{"compound": "monoclinic CoRb₃F₆", "space_group": "C2/m, #12", "method": "ML-HSE06 hybrid DFT", "optical permittivity ε_opt": 2.15}
{"compound": "tetragonal Bi₄Ni₄Ti₃", "space_group": "I-42m, #121", "system": "(001) facet", "method": "ML-r2SCAN meta-GGA", "energy of hydrogen adsorption with the regularized-restored SCAN (r²SCAN) functional [eV]": -0.63}